Within ML-r2SCAN, SrScGa4 in Immm is found to have an absorption cross section per unit volume of a small sphere in water from 400 to 700 nm of 14.8 μm²/μm³. Within ML-r2SCAN, Mg4Zn6Ga2Si3Ge9Ir16 in P3m1 is found to have an absorption cross section per unit volume of a small sphere in water from 400 to 700 nm of 14.6 μm²/μm³. Within ML-r2SCAN, CuIrHfSi2 in I-4m2, tetragonal is found to have an absorption cross section per unit volume of a small sphere in water from 400 to 700 nm of 14.7 μm²/μm³. Within ML-r2SCAN, ScCuIn in P-6m2 is found to have an absorption cross section per unit volume of a small sphere in water from 400 to 700 nm of 20.4 μm²/μm³. Within ML-r2SCAN, La2Zn4Tl3Ge in P-4m2 is found to have an absorption cross section per unit volume of a small sphere in water from 400 to 700 nm of 12.6 μm²/μm³. La2Cu4AlSn3 in P-4m2 was studied in ML-r2SCAN, where its absorption cross section per unit volume of a small sphere in water from 400 to 700 nm equals 16.2 μm²/μm³. Within ML-r2SCAN+rVV10, Hg5Sn2In3Te10 in P3m1, trigonal is found to have an absorption cross section per unit volume of a small sphere in water from 400 to 700 nm of 9.2 μm²/μm³. Within ML-r2SCAN, W4ScB4 in P4_2/nmc, tetragonal is found to have an absorption cross section per unit volume of a small sphere in water from 400 to 700 nm of 11.6 μm²/μm³.